Surrogate-model predictions

Crystal; Functional; Remark; Work of separation [J/m²]
orthorhombic NiSb₂ (010) on top of orthorhombic CsO (011); ML-predicted r²SCAN+rVV10; this method failed a lab check: work of separation; 0.4
δ-MoN-type MoN (101̄1)/Ru (0001) interface; ML-predicted r²SCAN+rVV10; this method has passed no lab check, and failed one on pairs that react; 4
orthorhombic LaGaO₃ (110) on top of monoclinic Nb₂O₅ (100); ML-predicted r²SCAN+rVV10; -; 1.6
P63/mmc Nb2AlC(0001) on Imm2 Cu2GeTe3(101); ML-predicted r²SCAN+rVV10; -; 3.1
cubic Pt (110) on top of orthorhombic LaGaO₃ (001); ML-predicted r²SCAN+rVV10; this method failed a lab check: work of separation; 1.9
cubic Pt (111) on top of cubic ZrCoBi (110); ML-predicted r²SCAN+rVV10; this method failed a lab check: work of separation; 3.7
hexagonal Cr₂AlC (101̄0) on top of hexagonal AuSn (0001); ML-predicted r²SCAN+rVV10; -; 1.9
P63mc MoN(10-10) on P4/nmm HfSiS(001); ML-predicted r²SCAN+rVV10; -; 0.9
orthorhombic PdGe (011) on top of cubic HoTe (100); ML-predicted r²SCAN+rVV10; -; 1.5
β-YF3-type YF₃ (001)/Rh (111) interface; ML-predicted r²SCAN+rVV10; this method failed a lab check: a work of adhesion's change between two substrates; 0.8
cubic TmMg (100) on top of hexagonal Pm (0001); ML-predicted r²SCAN+rVV10; -; 2
orthorhombic ZrTe₅ (021) on top of tetragonal Ti₃Ge (101); ML-predicted r²SCAN+rVV10; -; 2.1
hexagonal Pd₂Si (101̄0) on top of tetragonal V₃B₂ (100); ML-predicted r²SCAN+rVV10; -; 4.2
cubic PtIn₂ (110) on top of cubic Cu (111); ML-predicted r²SCAN+rVV10; -; 2.5
cubic Ir₃Ge₇ (100) on top of cubic ScPtSb (100); ML-predicted r²SCAN+rVV10; this method failed a lab check: work of separation; 2.2
orthorhombic Si₂N₂O (100) on top of rhombohedral Ba₃V₂O₈ (0001); ML-predicted r²SCAN+rVV10; -; 0.8